Estimates, from a fitted model

# ML-estimated thermal conductivity [W/m·K]; ML-estimated Debye temperature [kelvins]; ML-estimated bulk modulus [GPa]; ML-estimated energy of formation [eV/atom]
TbAsS, 2.70 331 95 -1.72
In₅AgO₈, 6.6 367 160 -1.70
PdGe2, 24.6 257 118 -0.34
Ge₆Ho₂La₂Lu₂O₂₁, 2.53 396 136 -2.90
Mg9Ti6SiO23, 3.68 707 159 -3.22
ZnLaGdS4, 1.16 285 68 -2.02
Ru0.3Rh0.7As2, 10.8 405 159 -0.46
Lu₈Co₀.₉₈Pt₀.₀₂In₃, 6.3 210 66 -0.44